# ML estimates for materials that may not exist

According to ML-r2SCAN+D3, amorphous Si$_{17}$Sb$_7$S$_{76}$ (at.%) (remark: a learned potential made the glass) has an estimated bandgap energy with band tails omitted of 2.29 eV.
At the ML-hybrid DFT (HSE06) level, amorphous Si$_{0.67}$Ta$_{0.28}$Sr$_{0.05}$O$_{1.907}$N$_{0.122}$ (remark: a learned potential made the glass) shows an estimated band gap including tail states of 4.34 eV.
At the ML-DFT (r2SCAN) level, amorphous (Al$_2$O$_3$)$_{0.629}$(SiO$_2$)$_{0.276}$(Sc$_2$O$_3$)$_{0.095}$ (remark: a learned potential made the glass) shows an estimated band gap including tail states of 4.30 eV.
At the ML-hybrid DFT (HSE06) level, amorphous Mg$_{0.59}$Si$_{0.41}$O$_{1.307}$N$_{0.069}$ (remark: a learned potential made the glass) shows an estimated band gap including tail states of 4.72 eV.
At the ML-hybrid DFT (HSE06) level, non-crystalline Si0.89Ti0.06Y0.05O1.975 (remark: a learned potential made the glass) shows an estimated band gap including tail states of 5.30 eV.
At the ML-hybrid DFT (HSE06) level, amorphous Si$_{25}$Sb$_8$Te$_{21}$Se$_{46}$ (at.%) (remark: a learned potential made the glass) shows an estimated bandgap energy with band tails omitted of 2.28 eV.
According to ML-DFT (r2SCAN), amorphous (SiO$_2$)$_{0.693}$(La$_2$O$_3$)$_{0.235}$(Al$_2$O$_3$)$_{0.072}$ (remark: a learned potential made the glass) has an estimated band gap including tail states of 4.52 eV.
According to ML-hybrid DFT (HSE06), amorphous Ga65Al35 oxide (remark: a learned potential made the glass) has an estimated band gap including tail states of 4.38 eV.
According to ML-hybrid DFT (HSE06), amorphous Sb26As9S56Te9 (remark: a learned potential made the glass) has an estimated bandgap energy with band tails omitted of 1.96 eV.
According to ML-DFT (r2SCAN), amorphous Si$_{0.52}$Sr$_{0.48}$O$_{0.808}$N$_{0.475}$ (remark: a learned potential made the glass) has an estimated band gap including tail states of 2.81 eV.
At the ML-hybrid DFT (HSE06) level, amorphous As55Sb13S32 (remark: a learned potential made the glass) shows an estimated bandgap energy with band tails omitted of 1.87 eV.
At the ML-r2SCAN+D3 level, amorphous Si$_{16}$Te$_{20}$Se$_{64}$ (at.%) (remark: a learned potential made the glass) shows an estimated bandgap energy with band tails omitted of 1.52 eV.
At the ML-hybrid DFT (HSE06) level, amorphous Se78Cd16Ti6 oxynitride with 36% N (remark: a learned potential made the glass) shows an estimated band gap including tail states of 3.12 eV.
According to ML-r2SCAN+D3, amorphous Ge$_{23}$Si$_{12}$Se$_{65}$ (at.%) (remark: a learned potential made the glass) has an estimated bandgap energy with band tails omitted of 1.78 eV.
According to ML-hybrid DFT (HSE06), amorphous Ge$_{46}$As$_{22}$Te$_{32}$ (at.%) (remark: a learned potential made the glass) has an estimated bandgap energy with band tails omitted of 1.31 eV.
At the ML-hybrid DFT (HSE06) level, amorphous (SiO$_2$)$_{0.773}$(La$_2$O$_3$)$_{0.117}$(Al$_2$O$_3$)$_{0.11}$ (remark: a learned potential made the glass) shows an estimated band gap including tail states of 5.72 eV.
At the ML-DFT (r2SCAN) level, non-crystalline Si20.3Sr12.3Al5.8O61.6 (remark: a learned potential made the glass) shows an estimated band gap including tail states of 4.35 eV.
At the ML-DFT (r2SCAN) level, amorphous Sr49Sb35Y16 oxide (remark: a learned potential made the glass) shows an estimated band gap including tail states of 3.29 eV.
According to ML-r2SCAN+D3, amorphous Ga$_9$As$_{15}$Sb$_{24}$Se$_{52}$ (at.%) (remark: a learned potential made the glass) has an estimated bandgap energy with band tails omitted of 1.49 eV.
According to ML-r2SCAN+D3, amorphous Ga$_{21}$Sb$_{25}$Se$_{54}$ (at.%) (remark: a learned potential made the glass) has an estimated bandgap energy with band tails omitted of 1.58 eV.
According to ML-hybrid DFT (HSE06), amorphous Sb$_{25}$Te$_{12}$Se$_{63}$ (at.%) (remark: a learned potential made the glass) has an estimated bandgap energy with band tails omitted of 1.34 eV.
According to ML-r2SCAN+D3, amorphous Sb14Se86 (remark: a learned potential made the glass) has an estimated bandgap energy with band tails omitted of 1.24 eV.
At the ML-hybrid DFT (HSE06) level, amorphous Si$_{10}$Te$_{48}$Se$_{42}$ (at.%) (remark: a learned potential made the glass) shows an estimated bandgap energy with band tails omitted of 1.57 eV.
According to ML-r2SCAN+D3, amorphous As$_{29}$Te$_{71}$ (at.%) (remark: a learned potential made the glass) has an estimated bandgap energy with band tails omitted of 0.92 eV.